Crystal  Space group  Functional  Result
Co$_{2}$CrP$_{4}$  Imma, No. 74  ML-r2SCAN meta-GGA  second-order elastic constant C$_{12}$ 87 GPa
K$_{7}$BaPt$_{8}$Se$_{8}$S$_{8}$  P$\bar{4}$m2, No. 115  ML-r²SCAN+rVV10  DOS(E$_{F}$) 0.236 per eV per atom